Estimated by a model fitted to DFT

| compound | theory | remark | work of separation per unit area [J/m²] |
|---|---|---|---|
| tetragonal TiAl(101) grown on orthorhombic LaInO3(110) | estimated r²SCAN+rVV10 | this method failed a lab check: work of separation | 2.78 |
| cubic GaSb(110) grown on rhombohedral RbTbS2(10-14) | estimated r²SCAN+rVV10 | - | 0.42 |